Rough figures, taken from calculations and perturbed at random.

In approximate HSE06, the trap depth Ec − Et (1-/0) associated with Mg on Si's site next to interstitial Na in α-quartz SiO2 (P3221) is 5.90 eV.
The approximate HSE06 value of the trap depth Ec − Et (0/2+) for the sulfur-carbon pair (SO–CO) in beta-gallia is 2.27 eV.
Density functional theory with approximate HSE06 puts the trap depth Ec − Et (4-/2-) for the magnesium-magnesium pair (MgHf–MgHf) in ordered Hf0.5Zr0.5O2 (Pc, ordered alloy phase) (remark: the host may rearrange around Mg_Hf–Mg_Hf(-2); Mg_Hf–Mg_Hf(-4) can rearrange into a lower defect; Mg_Hf–Mg_Hf(-4) may not be converged) at about 3.4 eV.
For reference, the approximate HSE06 trap depth Ec − Et (1-/0) for the manganese-magnesium pair (MnGa–MgGa) in gallium(III) nitride is 1.88 eV.
As for the hydrogen-carbon pair (H_i–C_O) in alpha-quartz silicon dioxide, the trap depth Ec − Et (1-/0) with approximate HSE06 comes out at 2.9 eV.
The approximate HSE06 result for the trap depth Ec − Et (0/3+) of the zinc-carbon pair (ZnGa–CO) in β-gallia (C2/m) is 1.4 eV.
With approximate HSE06, the trap depth Ec − Et (1-/0) for the titanium-lithium pair (TiMg–LiMg) in magnesia is about 1.9 eV.
Estimated trap depth Ec − Et (1+/2+) for the vacancy-tin pair (VIn–SnIn) in IGZO (P2/m, ordered alloy phase) (remark: Sn_In–v_In(+2) can rearrange into a lower defect; the host may rearrange around Sn_In–v_In(+2); a lower state of Sn_In–v_In(+2) may be missing; the host may rearrange around Sn_In–v_In(+1)) (approximate HSE06): 3.0 eV.
The approximate HSE06 data give the trap depth Ec − Et (1+/2+) for the vacancy-carbon pair (VSi–CSi) in beta-silicon nitride (P6_3/m) (remark: C_Si–v_Si(+2) can rearrange into a lower defect; the host may rearrange around C_Si–v_Si(+2); C_Si–v_Si(+1) can rearrange into a lower defect; the host may rearrange around C_Si–v_Si(+1); C_Si–v_Si can rearrange into a lower defect) as about 5.97 eV.
Note that the approximate HSE06 trap depth Ec − Et (0/1+) for the zinc-calcium pair (ZnGa–CaGa) in beta-gallia (C2/m) (remark: the host may rearrange around Ca_Ga–Zn_Ga(+1)) is about 3.56 eV.
Next is the sulfur-arsenic pair (SGe–AsGe) in germanium (remark: at or just beyond a band edge in HSE06), where approximate HSE06 puts the trap depth Ec − Et (1-/1+) at about -0.1 eV.
Entry for the hydrogen-titanium pair (H_i–Ti_Si) in beta-silicon nitride (P6_3/m): approximate HSE06 trap depth Ec − Et (2-/1-) = 1.11 eV.
Density functional theory with approximate HSE06 puts the trap depth Ec − Et (2-/0) for Al on Si's site next to P on Si's site in ZrSiO4 (I41/amd) at 0.2 eV.
If you need the trap depth Ec − Et (0/1+) for the hafnium-carbon pair (HfSi–CSi) in beta-silicon nitride, approximate HSE06 gives 4.96 eV.
Note that the approximate HSE06 trap depth Ec − Et (4-/2-) for C on O's site next to Mg on Hf's site in HfZrO4 (Pc, an ordered alloy) is 1.7 eV.
System: Li on Ga's site next to Si on Ga's site in wurtzite GaN (P63mc); functional: approximate HSE06; trap depth Ec − Et (1-/0): about 2.41 eV.
